ML estimates for known or invented materials.

We ran ML-r2SCAN on Sr8Y4Ti3SnO24 (space group P2_1/c) and found that its hydrostatic bulk modulus is 142 GPa.

We ran ML-r2SCAN on W2V3Ru (space group R-3m) and found that its hydrostatic bulk modulus is 275 GPa.

When La2Pt3AgGe4 (space group P-4m2) is calculated with ML-r2SCAN, the hydrostatic bulk modulus is 125 GPa.

When Hf3V2Ge3 (space group P6_3/mcm) is calculated with ML-r²SCAN+rVV10, the hydrostatic bulk modulus is 143 GPa.

When BaMgVO4F (space group Pm) is calculated with ML-r2SCAN, the hydrostatic bulk modulus is 68 GPa.

We ran ML-r²SCAN+rVV10 on CuZn2SnSe4 (space group I-42m) and found that its hydrostatic bulk modulus is 57 GPa.

We ran ML-r2SCAN on BaYAgTe3 (space group Cmcm) and found that its hydrostatic bulk modulus is 38 GPa.

When Mg2AgAu2 (space group C2/m) is calculated with ML-r2SCAN, the hydrostatic bulk modulus is 92 GPa.

When Nd4Au3Zn (space group R-3m) is calculated with ML-r2SCAN, the hydrostatic bulk modulus is 74 GPa.

When La2CuPtO6 (space group P2_1/c) is calculated with ML-r²SCAN+U, the hydrostatic bulk modulus is 159 GPa.

When Ac2La2PuCN5 (space group R3m) is calculated with ML-r2SCAN, the hydrostatic bulk modulus is 103 GPa.

When Rb2Pt3NpS6 (space group Fmmm) is calculated with ML-r2SCAN, the hydrostatic bulk modulus is 29 GPa.

We ran ML-r2SCAN on BaZnIn2Y (space group I4mm) and found that its hydrostatic bulk modulus is 43 GPa.

When La2AuGe (space group Amm2) is calculated with ML-r2SCAN, the hydrostatic bulk modulus is 65 GPa.

When Ca2Ru9Ga (space group Cmmm) is calculated with ML-r2SCAN, the hydrostatic bulk modulus is 158 GPa.

We ran ML-r2SCAN on Al3Zn2Cr20B25 (space group Cmcm) and found that its hydrostatic bulk modulus is 228 GPa.